Estimates, from a fitted model

# ML-estimated elastic constant C12 [GPa]; ML-estimated temperature of fusion [kelvins]
Al<sub>0.91</sub>Fe<sub>0.09</sub>: 47 1071
FeLuSe: 58 1730
Al<sub>2</sub>Ca<sub>3</sub>Si<sub>3</sub>Te<sub>12</sub>: 23 1088
V<sub>0.7</sub>Cr<sub>0.3</sub>: 140 2007
TlH<sub>4</sub>NF<sub>4</sub>: 14 396
Ta<sub>2</sub>ZnPb<sub>3</sub>O<sub>9</sub>: 90 1480
VC<sub>0.752</sub>Ga<sub>0.188</sub> (Fm-3m): 120 2300
Cu<sub>2</sub>GeMn: 100 1068
Si<sub>0.95</sub>Bi<sub>0.05</sub>: 56 1312
Nb<sub>0.89</sub>Mo<sub>0.11</sub>: 140 2491
TiB<sub>1.92</sub>Al<sub>0.05</sub>: 62 3295
Cu3Ga2(SiO4)3 (Ia-3d): 110 1639
Pd<sub>0.27</sub>Ru<sub>0.73</sub>: 180 2054
Mn2.43Fe0.282Co0.188Ca0.12Al1.98Si3O12: 110 1702
PtCoCr (Fm-3m): 150 1720